Values estimated by a neural network for materials that may not exist (not calculations)

Calculations on the (110) facet of Ag1 Mn1 Te1 (space group No. 216) with ML-r²SCAN yield a WF of 4.50 eV.